compound; symmetry; theory; remark; result
TiInCs2I6; No. 12; ML-r2SCAN+U+rVV10; -; m_h* 0.84 m_0
InLu23Ca12O48; No. 8; ML-HSE06; -; predicted VBM–CBM gap 4.83 eV
Pmmn Cu3Al(100) on Pnma Sb2Se3(100); -; ML-r2SCAN+rVV10 with HSE06 band edges; this method failed a lab check; n-type SBH 0.45 eV
PaAs2; No. 129; ML-r2SCAN; -; shear modulus of elasticity 62 GPa